YbPtGa [Pnma]; ML-r²SCAN; G-modulus 30.2 GPa
cubic Sb₈Ir₄Os₃Pd₇ [Pn3̄m, #224]; ML-r²SCAN; G-modulus 56 GPa
FrTiSe2 [C2/c]; ML-r²SCAN+rVV10; G-modulus 7.6 GPa
monoclinic La₂CuPdN₆ (lanthanum copper palladium nitride) [Pm, #6]; ML-r²SCAN; G-modulus 33.1 GPa
Li12H12ThO6 [C2221]; ML-r²SCAN+rVV10; G-modulus 26.9 GPa
orthorhombic PdGeS₃ [Pbam, #55]; ML-r²SCAN+rVV10; G-modulus 14.4 GPa
orthorhombic NaZnAs (sodium zinc arsenide) [Pnma, #62]; ML-r²SCAN; G-modulus 32.1 GPa
orthorhombic Nb₂BN [Cmcm, #63]; ML-r²SCAN; G-modulus 185 GPa